# A fitted model's guesses for possibly hypothetical materials

When LaPd3Rh4 in Cmc2_1, orthorhombic is calculated with ML-r2SCAN, the imaginary dielectric function ε_2 (interband only) at 1 eV is 56.0.
When Sr2CuPN in I4/mmm, tetragonal is calculated with ML-r2SCAN, the imaginary dielectric function ε_2 (interband only) at 1 eV is 3.61.